Q: What does ML-DFT-r2SCAN give for Ni2GeSi (space group P21/c)?
A: The T_lum (film thickness 10 nm) is 21 %.

Task: estimate the ML-DFT-r2SCAN result for Ba2Sr7MgAl2Pd (space group P3m1).
Answer: T_lum (film thickness 10 nm) 50 %

Task: estimate the ML-r²SCAN+rVV10 result for GdPr₄Sb₂TeAs₃ (space group #129).
Answer: T_lum (film thickness 10 nm) 44 %

Task: estimate the ML-DFT-r2SCAN result for CrPtP (chromium platinum phosphide) (space group #31).
Answer: T_lum (film thickness 10 nm) 24 %

Task: estimate the ML-DFT-r2SCAN result for intermetallic Mg₆NiAg₅ (space group #71).
Answer: T_lum (film thickness 10 nm) 22 %

Q: What does ML-DFT-r2SCAN give for In₃CoTe₁₅Mo₁₂Se₂ (space group #4)?
A: The T_lum (film thickness 10 nm) is 27 %.

Q: What does ML-DFT-r2SCAN give for Sr₄GeAs₇Ir₁₆ (space group #187)?
A: The T_lum (film thickness 10 nm) is 22 %.

Q: What does ML-DFT-r2SCAN give for ScHo₆Sb₂Te₂S₄ (space group #139)?
A: The T_lum (film thickness 10 nm) is 63 %.

Task: estimate the ML-DFT-r2SCAN result for intermetallic Y₂Pt₃Ga₂ (space group #63).
Answer: T_lum (film thickness 10 nm) 32 %

Q: What does ML-DFT-r2SCAN give for intermetallic PdCu₄Zn₄ (space group #139)?
A: The T_lum (film thickness 10 nm) is 47 %.

Q: What does ML-DFT-r2SCAN give for intermetallic InAg₂Zn₁₀ (space group #69)?
A: The T_lum (film thickness 10 nm) is 14 %.

Task: estimate the ML-DFT-r2SCAN result for Ca₃Cl (calcium chloride) (space group #63).
Answer: T_lum (film thickness 10 nm) 62 %